Estimated by a model fitted to DFT

[ML-estimated HSE06] WSe2, S_i with charge +2, bulk 2H: migration barrier = 1.22 eV
[ML-predicted r2SCAN] monoclinic HfO2, O-site C with an adjacent O vacancy, q = -2: migration barrier = 3.12 eV
[ML-estimated r2SCAN] ZrO2 [P42/nmc], Sn migration by the interstitial mechanism, tetragonal, charge 0: hopping barrier for long-range diffusion = 1.34 eV
[ML-predicted HSE06] 4H-SiC, interstitial P atom in charge state +1: long-range migration barrier = 1.49 eV
[estimated r2SCAN] ZnTe [F-43m], substitutional Fe on the Zn sublattice diffusing with a Zn vacancy carrying total charge +1, zinc-blende: long-range migration barrier = 1.57 eV
[ML-estimated r2SCAN] Si [Fd-3m], mobile interstitial Zr in the +2 charge state, diamond-cubic: migration barrier = 1.89 eV
[ML-estimated HSE06] Al2O3 [R-3c], N interstitial, q = +1, corundum: activation energy for migration = 2.94 eV
[surrogate r2SCAN] zinc-blende CdTe, Ge_Cd–V_Cd complex in charge state -2: migration barrier = 1.54 eV
[estimated r2SCAN] bixbyite In2O3, C on interstitial sites, q = +4: migration barrier = 1.77 eV
[ML-r2SCAN] Rh, C on Rh moving with a neighbouring V_Rh, fcc: rate-limiting migration barrier = 1.18 eV
[surrogate HSE06] germanium, mobile interstitial Ta with charge +1: kinetic barrier to long-range diffusion = 1.57 eV
[ML-estimated HSE06] zinc-blende AlAs, -2 state of Si_Al–V_Al pair: migration energy = 2.44 eV
[surrogate HSE06] bixbyite Sc2O3, interstitial Pt atoms carrying total charge +2: migration enthalpy = 1.96 eV
[estimated r2SCAN] TiO2 [P42/mnm], vacancy-assisted Ni on Ti sites (with V_Ti) [+2], rutile: hopping barrier for long-range diffusion = 2 eV
[ML-estimated HSE06] HfSiO4, Sc_int^+3, zircon-type: diffusion barrier = 0.77 eV
[ML-r2SCAN] AlN, Ru(i)(0), wurtzite: rate-limiting migration barrier = 1.55 eV